Output of a DFT surrogate for materials that may not exist (not calculations)

formula; symmetry; case; method; remark; result
V4Fe5; I4/mmm, no. 139; iron vacancy diffusion, path: the easiest; ML-r²SCAN on a learned potential's paths; -; diffusion energy barrier 0.93 eV
Ba3Al3Zn6Ag4Pt3; P-3m1, no. 164; -; ML-PBEsol with spin–orbit coupling; -; intrinsic resistivity at 300 K 36.7 μΩ cm
Mg8GeSi3O16; P-4m2, no. 115; -; ML-DFT-r2SCAN; -; electron band mass 0.45 mₑ
Ni2AgAuN; P-43m, no. 215; -; ML-DFT-r2SCAN; -; predicted bandgap 0.00 eV
MoS2(0001) [P6_3/mmc]/La2O3(0001) [P-3m1] heterojunction; -; -; ML-r²SCAN+rVV10 with HSE06 band edges; -; valence band lineup (film measured from the substrate) 0.74 eV
amorphous B–Se–S (6 at.% B, 73 at.% Se and 21 at.% S); -; -; ML-r²SCAN+rVV10; a learned potential made the glass; modulus of elasticity 11.4 GPa
TiC(100) [Fm-3m] on top of Sb2Te3(0001) [R-3m]; -; -; ML-r²SCAN+rVV10; this method failed a lab check; ideal work of separation 0.45 J/m²
Mg4PdIn3; P4/mmm, no. 123; -; ML-DFT-r2SCAN; -; bulk modulus B0 55 GPa
amorphous Al-Sr-Ti-O-N (cation ratio Al:Sr:Ti = 92:5:3, N/(N+O) = 0.39); -; -; ML-DFT-r2SCAN; a learned potential made the glass; predicted E_gap (incl. tail states) 2.62 eV
SrGa2(P2O7)2; P2_1/m, no. 11; -; ML-DFT-HSE06; -; optical dielectric constant 2.65
Y2Cu3; P2, no. 3; neutral copper vacancy, copper chemical potential at its upper limit; ML-DFT-r2SCAN; -; formation energy E_f 0.67 eV
monolayer PbI2 on Fe(110); -; -; ML-r²SCAN+rVV10; -; Wad (unrelaxed) 1.32 J/m²